Estimates, from a fitted model

Figure 3. Structure of Pb1.83Mg0.21Nb1.79O6.39, whose ML-estimated high-frequency dielectric constant is 6.9.

Figure 3. Structure of Rh2 Se3 (Pbcn), whose ML-estimated high-frequency dielectric constant is 20.6.